Estimated by a model fitted to DFT

1. 4H-SiC, N_C bound to a nearest-neighbour C vacancy with charge 0: ML-r2SCAN migration barrier 3.82 eV
2. rock-salt MgO, substitutional Lu on the Mg site next to one H atom in an interstitial position: ML-predicted HSE06 neutral complex dissociation energy 3.38 eV
3. sinoite (Si2N2O), empty O lattice site adjacent to a single O atom replacing N: ML-estimated HSE06 neutral-state association energy 0.88 eV
4. β-Ga2O3, Li replacing a Ga atom next to a Mo_Ga substitution: estimated HSE06 binding energy (positive if they attract) (Li_Ga(-2) + Mo_Ga(+1) → Li_Ga–Mo_Ga(-1)) 1.05 eV
5. hexagonal GaN, substitutional Sc on the Ga sublattice beside La at a Ga site: ML-predicted HSE06 binding energy of the complex formed via La_Ga(+1) + Sc_Ga(0) → La_Ga–Sc_Ga(+1) 0.08 eV
6. sapphire (Al2O3), nearest-neighbor pair of a carbon atom at an interstitial site and zirconium replacing an aluminum atom: ML-HSE06 (remark: shallow levels aren't counted) transition level for +5/+3 relative to the VBM 1.5 eV
7. 2H-WSe2, nearest-neighbor pair of a vacancy on the W site and As substituting for Se: ML-predicted HSE06 (remark: shallow levels aren't counted) transition level below conduction band (0/-1) 1.06 eV
8. SiGe, ordered as zinc blende (the real alloy is random), P atom at an interstitial site carrying total charge +3: ML-HSE06 rate-limiting migration barrier 1.39 eV
9. Hf0.5Zr0.5O2 in hafnia's polar orthorhombic form, with Hf and Zr in alternate (001) planes, In_Hf substitutional defect next to an empty Zr lattice site: surrogate HSE06 neutral-state association energy 0.84 eV
10. tetragonal ZrO2, N on the O site paired with a O vacancy carrying total charge +3: ML-HSE06 migration barrier 1.15 eV
11. zinc-blende GaAs, C on Ga's site next to Ti on Ga's site: ML-predicted HSE06 (remark: shallow levels aren't counted) transition level for +1/0 relative to the VBM 1.06 eV
12. rutile SnO2, +2 state of Ba in interstitial configuration: surrogate r2SCAN migration enthalpy 1.34 eV
13. silicon, P_Si-Pd_Si pair: estimated HSE06 (remark: shallow levels aren't counted) 0/-1 charge-state transition energy above the VBM 1.01 eV
14. HfO2 in Pca21, Mo substituting for Hf directly beside one As atom in place of a host O atom: ML-HSE06 reaction energy gain for As_O(-1) + Mo_Hf(-4) → As_O–Mo_Hf(-5) 0.26 eV
15. C in Fd-3m, Sn_C-F_i pair: surrogate HSE06 charge-neutral pair binding energy 1.04 eV
16. α-quartz SiO2, nearest-neighbor pair of an oxygen vacancy and lithium on the silicon site: ML-estimated HSE06 energy released by the reaction Li_Si(-1) + v_O(+2) → Li_Si–v_O(+1) 5 eV